ML-r²SCAN+rVV10 gives a-In–Al–Ga–O (23.6 at.% In, 10.8 at.% Al, 5.6 at.% Ga and 60 at.% O) (remark: a learned potential made the glass) a Young's modulus of 115 GPa.
ML-r²SCAN+rVV10 predicts that a-Ti–W–Ge–O (24.8 at.% Ti, 4.5 at.% W, 2.5 at.% Ge and 68.2 at.% O) (remark: a learned potential made the glass) has a Young's modulus of 95 GPa.
ML-r²SCAN+rVV10 predicts that a-Zr–La–Lu–Ba–O (15.2 at.% Zr, 11 at.% La, 7.2 at.% Lu, 4.5 at.% Ba and 62.1 at.% O) (remark: a learned potential made the glass) has a Young's modulus of 94 GPa.
ML-r²SCAN+rVV10 gives a-BTe (atomic ratio B:Te = 35:65) (remark: a learned potential made the glass) a Young's modulus of 26 GPa.
ML-r²SCAN+rVV10 predicts that a-SiC₁₁.₁₂₅N₀.₃₇₅ (mass density 2.513 g cm⁻³) (remark: a learned potential made the glass) has a Young's modulus of 306 GPa.
ML-r²SCAN+rVV10 predicts that amorphous Hf41La40Nb19 oxynitride with 65% N (remark: a learned potential made the glass) has a Young's modulus of 108 GPa.
ML-r2SCAN meta-GGA gives NiBa metallic glass (atomic ratio Ni:Ba = 77:23) (remark: a learned potential made the glass; the modulus is about 15% above a fully relaxed glass's) a Young's modulus of 46 GPa.
ML-r²SCAN+rVV10 predicts that amorphous Zr63Al15Ti12Hf10 oxide (remark: a learned potential made the glass) has a Young's modulus of 141 GPa.
ML-r2SCAN meta-GGA gives FeCoB metallic glass (atomic ratio Fe:Co:B = 45:43:12) (remark: a learned potential made the glass; the modulus is about 15% above a fully relaxed glass's) a Young's modulus of 164 GPa.
ML-r2SCAN meta-GGA gives FeCuSnSi metallic glass (atomic ratio Fe:Cu:Sn:Si = 42:31:13:14) (remark: a learned potential made the glass; the modulus is about 15% above a fully relaxed glass's) a Young's modulus of 105 GPa.
ML-r²SCAN+rVV10 gives a-Ti–B–P–O (16.3 at.% Ti, 13.6 at.% B, 4.9 at.% P and 65.2 at.% O) (remark: a learned potential made the glass) a Young's modulus of 68 GPa.
ML-r²SCAN+rVV10 gives amorphous Hf60La40 oxynitride with 24% N (remark: a learned potential made the glass) a Young's modulus of 112 GPa.
ML-r²SCAN+rVV10 gives a-Al–Si–Hf–O–N (21.5 at.% Al, 13.2 at.% Si, 3 at.% Hf, 57.3 at.% O and 5 at.% N) (remark: a learned potential made the glass) a Young's modulus of 127 GPa.
ML-r2SCAN meta-GGA predicts that TaNi metallic glass (atomic ratio Ta:Ni = 67:33) (remark: a learned potential made the glass; the modulus is about 15% above a fully relaxed glass's) has a Young's modulus of 144 GPa.
ML-r²SCAN+rVV10 gives a-Hf–Mg–Nb–Al–O (22.9 at.% Hf, 6.3 at.% Mg, 3.5 at.% Nb, 2.5 at.% Al and 64.7 at.% O) (remark: a learned potential made the glass) a Young's modulus of 141 GPa.
ML-r²SCAN+rVV10 predicts that a-NiFeH (atomic ratio Ni:Fe:H = 75:17:8, mass density 2.229 g cm⁻³) (remark: a learned potential made the glass) has a Young's modulus of 148 GPa.
ML-r2SCAN meta-GGA gives FeScTiSi metallic glass (atomic ratio Fe:Sc:Ti:Si = 60:23:14:3) (remark: a learned potential made the glass; the modulus is about 15% above a fully relaxed glass's) a Young's modulus of 96 GPa.
ML-r²SCAN+rVV10 gives amorphous Ge37Zn27Mg22In14 oxide (remark: a learned potential made the glass) a Young's modulus of 93 GPa.
ML-r²SCAN+rVV10 predicts that a-Si–Ta–Al–B–O (14.4 at.% Si, 7.2 at.% Ta, 7.2 at.% Al, 5.5 at.% B and 65.8 at.% O) (remark: a learned potential made the glass) has a Young's modulus of 64 GPa.
ML-r²SCAN+rVV10 gives a-Zr–Si–O (26.7 at.% Zr, 6.7 at.% Si and 66.7 at.% O) (remark: a learned potential made the glass) a Young's modulus of 123 GPa.
ML-r²SCAN+rVV10 gives a-Ti–Al–O–N (31.2 at.% Ti, 7.3 at.% Al, 37.5 at.% O and 24 at.% N) (remark: a learned potential made the glass) a Young's modulus of 162 GPa.
ML-r²SCAN+rVV10 predicts that a-Si:H (34 at.% Si and 66 at.% H, mass density 1.778 g cm⁻³) (remark: a learned potential made the glass) has a Young's modulus of 42 GPa.
ML-r2SCAN meta-GGA predicts that a-HfMoNiN (atomic ratio Hf:Mo:Ni:N = 62:21:7:10) (remark: a learned potential made the glass; the modulus is about 15% above a fully relaxed glass's) has a Young's modulus of 118 GPa.
ML-r²SCAN+rVV10 predicts that a-Ge–Si–Hf–O (16.7 at.% Ge, 11 at.% Si, 5.7 at.% Hf and 66.7 at.% O) (remark: a learned potential made the glass) has a Young's modulus of 59 GPa.
ML-r2SCAN meta-GGA predicts that amorphous Ni89Sc7P4 (remark: a learned potential made the glass; the modulus is about 15% above a fully relaxed glass's) has a Young's modulus of 121 GPa.
ML-r²SCAN+rVV10 predicts that amorphous Zn51Ge41Sn8 oxide (remark: a learned potential made the glass) has a Young's modulus of 84 GPa.
ML-r2SCAN meta-GGA gives amorphous Co74B21Sc5 (remark: a learned potential made the glass; the modulus is about 15% above a fully relaxed glass's) a Young's modulus of 171 GPa.
ML-r²SCAN+rVV10 gives a-Hf–P–Pb–Ti–O (13.6 at.% Hf, 9.8 at.% P, 6.8 at.% Pb, 3.7 at.% Ti and 66 at.% O) (remark: a learned potential made the glass) a Young's modulus of 71 GPa.
ML-r²SCAN+rVV10 gives a-Y–O–N (46 at.% Y, 23.7 at.% O and 30.2 at.% N) (remark: a learned potential made the glass) a Young's modulus of 101 GPa.
ML-r²SCAN+rVV10 predicts that amorphous Fe69Bi31 oxide (remark: a learned potential made the glass) has a Young's modulus of 70 GPa.
ML-r2SCAN meta-GGA predicts that TaNiB metallic glass (atomic ratio Ta:Ni:B = 87:6:7) (remark: a learned potential made the glass; the modulus is about 15% above a fully relaxed glass's) has a Young's modulus of 151 GPa.
ML-r2SCAN meta-GGA gives CuLa metallic glass (atomic ratio Cu:La = 55:45) (remark: a learned potential made the glass; the modulus is about 15% above a fully relaxed glass's) a Young's modulus of 36 GPa.